These calculated values have been blurred a little, so none is exact

According to approximate HSE06, the first-neighbour pair formed by a vacancy left by a missing O atom and an empty O lattice site in polar orthorhombic HfO2 [Pca21] has a distance of the +2/+1 level below the conduction band of 2.32 eV.